Estimates from a network trained on simulations (not calculations)

a-Hf0.6Ta0.4O2.2/ML WSe2 was studied in ML-r2SCAN with hybrid band edges (remark: a learned potential made the glass; this method failed a lab check), where its electron tunneling barrier equals 0.88 eV.
Hg migration by the vacancy mechanism in Sc2Hg4PtAu3 (P4/nmm) (path: the easiest) was studied in ML-r2SCAN on a learned potential's paths, where its migration energy ΔEm equals 0.36 eV.
Ba2C2Ge (Fdd2, no. 43) was studied in ML-r2SCAN+rVV10, where its shear modulus μ equals 19.3 GPa.
Within ML-r2SCAN, the (010) surface of Y2NiPtO6 (P21/c) is found to have a valence band maximum below the vacuum level of 5.56 eV.
Within ML-HSE06, KNaHfO4 (P3m1) is found to have a predicted Eg of 4.52 eV.
Within ML-r2SCAN+rVV10 with HSE06 band edges, the Ti(0001)–ML PbI2 interface (remark: this method failed a lab check) is found to have a barrier height ΦBn of 1.24 eV.
Within ML-PBEsol, AgTi2S4 (C2/m, no. 12) is found to have a room-temperature resistivity of 95 μΩ-cm.
KPt5Zn3 (Cmcm, no. 63) was studied in ML-r2SCAN, where its room-temperature resistivity equals 25.7 μΩ-cm.
Within ML-LDA, ScTi2SbP2Au4 (P42/mnm) is found to have an E_f of -0.65 eV per atom.
the interface of Al0.125Ga0.875As0.5625Sb0.4375 with In0.0625Ga0.9375As0.875Sb0.125 (substrate: InP(001)) was studied in ML-HSE06 + SOC (remark: this method failed a lab check), where its conduction-band offset (In0.0625Ga0.9375As0.875Sb0.125 minus Al0.125Ga0.875As0.5625Sb0.4375) equals -0.36 eV.
A F_O center in Na2BiPuO6 (R3, no. 146) was studied in ML-r2SCAN with HSE06 band edges (remark: further charges may be stable), where its E(1+/0) - E_VBM equals 1.36 eV.
Within ML-r2SCAN+rVV10 with HSE06 band edges, PbSe(100) deposited on KLaS2(0001), lattice match 3 is found to have a valence-band offset (PbSe minus KLaS2) of -0.36 eV.
Within an ML model of a dielectric-dependent hybrid + SOC, the interface of KNbO3 with Ba0.5Pb0.5SnO3 (substrate: Ca0.5Pb0.5SnO3(001)) (remark: this method failed a lab check) is found to have a valence-band offset (KNbO3 minus Ba0.5Pb0.5SnO3) of 0.03 eV.
Within ML-r2SCAN, TiPd4Zn2Ga (P4/mmm, no. 123) is found to have a bulk modulus B of 167 GPa.
FeMn2Pt3 (P4/mmm, no. 123) was studied in ML-r2SCAN, where its E_f equals -0.59 eV per atom.
A V_O center in P2Te2O9 (Cc, no. 9) (Δμ at the growth limit of lowest defect ΔHf) was studied in ML-r2SCAN with HSE06 band edges (remark: further charges may be stable), where its ΔHf (EF = E_VBM + Eg/2) equals 1.91 eV.